## BaFe4Ge6 (space group I-42m, No. 121)
ML-r2SCAN results
single-crystal elastic constant C13: 42 GPa

## Ti3C2Co (space group P4/mmm, No. 123)
ML-r2SCAN results
single-crystal elastic constant C13: 103 GPa

## Sn3Te2Po (space group C2/c)
ML-r2SCAN+rVV10 results
single-crystal elastic constant C13: 32 GPa

## Mg2In8Si (space group P4/mmm, No. 123)
ML-r2SCAN results
single-crystal elastic constant C13: 40 GPa

## C5H13ClN2O2S (space group P2_1/m, No. 11)
ML-r2SCAN+rVV10 results
single-crystal elastic constant C13: 12 GPa

## CsZn4(YO3)(PO4)2 (space group P2_1/m, No. 11)
ML-r2SCAN results
single-crystal elastic constant C13: 54 GPa

## Sc3OsIr2 (space group P-3m1, No. 164)
ML-r2SCAN results
single-crystal elastic constant C13: 121 GPa

## La2Pd4MnGe3 (space group P-4m2, No. 115)
ML-r2SCAN results
single-crystal elastic constant C13: 101 GPa